ML-r2SCAN+rVV10 with HSE06 band edges predicts that Pm-3m YAg (110) on P21/c Pb2O3 (10-1) (remark: this method failed a lab check) has an electron barrier of 0.17 eV.

ML-r²SCAN predicts that Nd3AlGa2C3O15 [Pca21] has a mean lattice thermal conductivity with one isotope of each element at 300 K by the Boltzmann equation in r2SCAN of 2.25 W/(m K).

an ML model of the study of a defect (r2SCAN+rVV10, against HSE06's band edges) predicts that Sb on Te's site in Si4Te5Se3 [P21/c] (remark: further charges may be stable) has a defect's formation energy in mid-gap, under the growth that favours it of 1.44 eV.

ML-r2SCAN+rVV10 gives the (001) surface of Mg21Pd2Se15SO7 [P-1] a surface energy of 0.54 J/m2.